We used a machine-learned model to estimate what the named method would give for every value below; these are not calculations or measurements. Some random noise has been added.

The surrogate DFT-r2SCAN functional places the segregation energy for an extra nickel atom between lattice sites at the interface that Ge(001) forms with RhGe (remark: an idealized interface) at about -1.82 eV.
The entry for an interstitial manganese atom sitting between the Sr film and the Si(110) surface (remark: an idealized interface) records the surrogate DFT-r2SCAN interfacial segregation energy as about -2.0 eV.
Surrogate DFT-r2SCAN best-site segregation energy (interface minus semiconductor interior) for the N_i defect at the interface between Er and Si(110) (remark: an idealized interface): -1.7 eV.
The short answer is that the surrogate r2SCAN+rVV10 film-substrate work of separation (including relaxation, with the impurity remaining on the surface where it is more stable) for an interface holding nitrogen impurities at 1.4e15 cm⁻² between Zn(0001) and C-terminated WC(0001) (remark: this method has passed no lab check, and failed one on pairs that react) is 1.90 J/m^2.
Result for Sn(100)/LiNbO3(11-20) with fluorine at a coverage of 1.08 ML between film and substrate (remark: this method failed a lab check: a work of adhesion's change between two substrates), surrogate r2SCAN+rVV10 level, interfacial work of separation (both surfaces relaxed, impurity retained by the one that binds it more strongly): 0.99 J/m^2.
We report the surrogate DFT-HSE06 binding energy of the complex (energy cost of separating the pair) for neutral defects for Ag on Mo's site next to interstitial W in 2H-MoS2 (P63/mmc) as about 2.06 eV.
For a system consisting of the Sr(111)/TiAl-terminated Ti3AlC(001) stack with an amount of hydrogen equivalent to 1 ML between the layers (remark: not checked against measurements), the surrogate DFT-r2SCAN film-substrate work of separation (including relaxation, with the impurity remaining on the surface where it is more stable) is about 1.17 J/m^2.
[surrogate DFT-r2SCAN] The dopant segregation energy (positive if the dopant prefers the semiconductor interior to every interface site) for an interstitial chlorine atom at an interface site in the PdSi/Si(110) stack (remark: an idealized interface) is about -3.0 eV.
System: Mg_Ga–Crᵢ in GaAs; functional: surrogate DFT-HSE06; pairing energy (isolated defects minus complex) for neutral pair from neutral constituents: 1.7 eV.
Within the surrogate DFT-HSE06 approximation, the cluster binding energy (isolated neutral vacancy and dopants minus the neutral cluster) for a vacancy whose nearest neighbours include two Sb and two B in α-Ge takes the value 3.27 eV.
Within surrogate DFT-r2SCAN, the work of separation after relaxation for Co(0001) bonded to β-gallia-type Ga2O3(100) with an amount of chlorine equivalent to 0.40 ML in between (remark: not checked against measurements) comes to 0.0 J/m^2.
For a layer of Nb(110) on a substrate of HfSiO4(101) with 1.2e15 boron atoms per square centimetre sandwiched between them (remark: this method failed a lab check: a work of adhesion's change between two substrates), the relaxed interfacial work of separation expected from surrogate r2SCAN+rVV10 is 1.6 J/m^2.
Note on Ni on Ge's site next to interstitial Au in zinc-blende SiGe (F-43m, an ordered alloy): complex binding energy for neutral defects (> 0 is attractive) with surrogate DFT-HSE06 is about 2.3 eV.
The surrogate DFT-HSE06 prediction for the binding energy Eb for neutral defects (energy released on pairing) of the (O(i)–Al(i)) defect complex in 2H-tungsten disulfide is 1.5 eV.
For the complex formed by an As substitutional on Ge and a S substitutional on Ge in zinc-blende Si₀.₅Ge₀.₅ (an ordered alloy), the binding energy E_b (neutral defects, positive = bound) expected from surrogate DFT-HSE06 is about 0.4 eV.
